Estimates, from a fitted model

Table. ML-estimated band gap [eV].
ordered TlTe0.5Se1.5: 1.1
AlFeGeH2O6: 2.8
Na2Sn2Zn3S8: 2.8
Ba4ErB3O10 (space group No. 8): 5.4
Ag2BeGeS4: 2.9
Cd4Eu4Cs10Ge6S25: 2.5
Nb2K3SiSe11: 1.6
LiPTe2O6: 4.2
Cu2CdGe0.07Sn0.93Se4: 1.0
Al2SiCdS6: 3.7
Ba0.4Eu0.6O: 1.5
ReCa2S6: 1.4
Ba0.9Sr0.1CuO2: 1.3
Sb2Bi3O7I: 2.4
NiCa2TeO6: 3.7
Nb3Ba2KO10: 3.3
Sn0.1Ge0.9Se (space group No. 62): 1.1
CsPbI2.7Br0.3: 1.8
Ti2Li5IO9: 3.8
VSb(PO4)2: 2.4
MnZnHf1.96Zr0.04N4: 1.8
Nb2H15Cl7N6: 3.4
La0.8Yb0.2F3: 5.4
La2MnNi0.6Co0.4O6: 1.3
LuAgTa2S6: 0.9
Ca3N0.2P1.8: 1.7
Zn2GdInTe5: 1.3
Pd0.8In0.2SH2: 2.2
Ba3GeAs2Se8: 1.4
MgBaSeO: 3.6
YRbSN: 1.9
PbBiO2F: 2.8